PdTi4Te8 (P3m1)
functional: ML-DFT (r2SCAN)
colour CIELAB (L*): 68.0

Sc$_{3}$Mg$_{3}$Ag$_{2}$Cu (P$\bar{6}$2m)
functional: ML-DFT (r2SCAN)
colour CIELAB (L*): 83.8